KLi2Zn2H7 [Pnma] / ML-r2SCAN shifted to the HSE06 gap / Abbe number: 24.6
monoclinic YLa2Rb3S6 [No. 12] / ML-r2SCAN+rVV10 shifted to the HSE06 gap / Abbe number: 15.1
monoclinic YLa2Tl3S6 [No. 12] / ML-r2SCAN+rVV10 shifted to the HSE06 gap / Abbe number: 11.7
RbGd(CO3)F2 [Fddd] / ML-r2SCAN shifted to the HSE06 gap / Abbe number: 86
Sr2BeP3O4F13 [P1] / ML-r2SCAN+rVV10 shifted to the HSE06 gap / Abbe number: 107
hexagonal YCl2F [No. 194] / ML-r2SCAN+rVV10 shifted to the HSE06 gap / Abbe number: 44.2
Cs2GeCl5F [I4mm] / ML-r2SCAN+rVV10 shifted to the HSE06 gap / Abbe number: 38.6
monoclinic WGaY3SrO10 [No. 8] / ML-r2SCAN shifted to the HSE06 gap / Abbe number: 32.6
orthorhombic InU2NaSb2O12 [No. 74] / ML-r2SCAN shifted to the HSE06 gap / Abbe number: 30.6
monoclinic Si3H7ClFN [No. 14] / ML-r2SCAN+rVV10 shifted to the HSE06 gap / Abbe number: 43.4
NaF [P63/mmc] / ML-r2SCAN+rVV10 shifted to the HSE06 gap / Abbe number: 94
PbZnCl4 [I41/amd] / ML-r2SCAN+rVV10 shifted to the HSE06 gap / Abbe number: 26.4